ML estimates:

- ScAg₂Si [Fm3̄m, No. 225]: ML-r²SCAN (remark: without LO-TO splitting) ω_max(Γ) 240 cm-1
- interface between Cu₃Se₂ and silicon(110), with Er segregation: ML-r²SCAN specific interfacial energy -0.1 J m-2
- Cs₂NaScSe₂O [Cmcm, No. 63]: ML-r²SCAN shear modulus 13 GPa
- interface of cadmium telluride with HgCdTe (Hg content 43.75%), strained to GaAs (001): ML-HSE06 with spin–orbit coupling (remark: this method failed a lab check) band offset CBM(second layer) − CBM(first layer) -0.4 eV
- P42/mnm GeO2(110) on Ibam SiSe2(010): ML-r2SCAN+rVV10 with HSE06 band edges band offset VBM(film) − VBM(substrate) -3.0 eV
- (010)-oriented SbPSe₃ surface [P2₁/c, No. 14]: ML-RPBE E_ads(H) from RPBE 1.1 eV
- Ge2TeSe4 [I4/m], (101) surface, from the bulk band edges: ML-HSE valence band maximum below the vacuum level 5.9 eV
- BiTeSe [C2/m, No. 12]: ML-r²SCAN directionally averaged lattice thermal conductivity κ_l at 300 K for a monoisotopic composition (Peierls–Boltzmann equation, r2SCAN) 1.3 W m⁻¹ K⁻¹
- a-In₀.₄₈Sn₀.₃₆Si₀.₁₆O₁.₇₆: ML-r2SCAN+rVV10 (remark: a learned potential made the glass) ρ 6.1 g/cm^3
- interface between lanthanum tristannide and aluminum nitride (0001̄): ML-r2SCAN with HSE06 band edges (remark: this method failed a lab check) n-type SBH 2.9 eV
- a-B₄₆C₉N₄₅ (density 3.114 g/cm³): ML-r2SCAN+rVV10 (remark: a learned potential made the glass) Young's modulus of elasticity 533 GPa
- TiTc(100) grown on lanthanum monosulfide (100): ML-r2SCAN+rVV10 (remark: this method failed a lab check) work of separation 2.6 J m-2
- BaYAuTe₃ [Cmcm, No. 63]: ML-HSE predicted energy gap 1.2 eV
- La₁₂Mo₁₁O₃₆ [P1, No. 1]: ML-r2SCAN+U bulk modulus 159 GPa
- Pd3Cu on amorphous ZrO2 with 4.5 O/nm² between them: ML-r²SCAN (remark: a learned potential made the glass) unrelaxed W_ad 2.2 J m-2
- Cu [I4/mmm, No. 139], Au as a dilute alloying solute: ML-r²SCAN ΔH_sol (elemental solute reference) 0.1 eV